The following values are all machine-learning estimates of the named functional's results, rather than calculations or measurements. Some random noise has been added.

The ML-HSE06 functional places the defect-pair binding energy for a single S interstitial paired with an extra Ru atom between lattice sites at nearest-neighbour distance in litharge-type SnO (remark: all defects neutral) at 0.97 eV.
System: the H interstitial at the interface between CoSi (FeSi type) and SiGe(001) (remark: an idealized interface); functional: ML-r2SCAN; segregation energy (minimum dopant energy over interface sites minus its energy within the semiconductor): about -1.1 eV.
Entry for a complex of vanadium on the Si sublattice and a single F atom replacing Ge at nearest-neighbour separation in SiGe: ML-HSE06 binding energy (energy released when two neutral defects form a neutral pair) = about 2.3 eV.
Density functional theory with ML-HSE06 puts the defect binding energy (pair and separate parts all uncharged, positive means bound) for a single Zn atom replacing Si paired with an extra Cr atom between lattice sites at nearest-neighbour distance in 3C-SiC at 3.68 eV.
Within the ML-HSE06 approximation, the association energy (energy released on pairing, with all species neutral) for the nearest-neighbour pair of an empty Sr lattice site and an extra Co atom between lattice sites in tetragonal SrTiO3 takes the value 4.7 eV.
Checked the ML-HSE06 pair stabilization energy (energy saved by combining two neutral defects into a neutral complex) for the Pd_Ge substitutional defect next to the Ni interstitial in SiGe and got 1.6 eV.
At the ML-HSE06 level, the pair binding energy for a defect pair in GeO2 (P42/mnm) with an interstitial Sc atom next to W at an interstitial site (remark: all defects neutral) is 0.18 eV.
If ML-HSE06 is used for S substituting for Ge immediately neighbouring interstitial B in germanium, the resulting neutral binding energy (referenced to the two isolated neutral defects, positive if pairing is favoured) is 3.0 eV.
Within ML-r2SCAN, the interface segregation energy (lowest-energy interface site minus semiconductor bulk site) for Ag at an interstitial site located at the Si(111)/ScSi boundary (remark: an idealized interface) comes to -1.40 eV.
With ML-HSE06, the neutral-state binding energy for a complex of one Fe atom in place of a host Mo atom and Re occupying one Mo site at nearest-neighbour separation in monolayer MoS2 is 0.99 eV.
As for Gd on Si(001) with Te on a host lattice site at the interface (remark: an idealized interface), the interfacial segregation energy (energy at the preferred interface site, taking the semiconductor interior as zero) with ML-r2SCAN comes out at -3.75 eV.
The ML-HSE06 result for the pair stabilization energy (energy saved by combining two neutral defects into a neutral complex) of the Ge monovacancy and a single S atom replacing Si on neighbouring sites in SiGe, ordered as zinc blende (the real alloy is random) is 2.6 eV.
Checked the ML-HSE06 pair binding strength (energy by which the neutral pair lies below its separate neutral constituents) for Ga2O3 (C2/m) containing a single Al interstitial and Bi at a site normally held by Ga as nearest neighbours and got 1.3 eV.
With ML-HSE06, the neutral binding energy (referenced to the two isolated neutral defects, positive if pairing is favoured) for the Na interstitial as a nearest neighbour of Ti at a site normally held by Ge in quartz-type GeO2 is about 1.4 eV.
Property: defect-defect binding energy; system: a defect pair in HfZrO4 with a vacancy left by a missing O atom next to the Co_i defect (remark: all defects neutral); ML-HSE06 value: about 1.2 eV.
Our ML-HSE06 estimate of the pair binding strength (energy by which the neutral pair lies below its separate neutral constituents) for the nearest-neighbour configuration of one Be atom in place of a host Ga atom and the Hf interstitial in GaN is 5.0 eV.
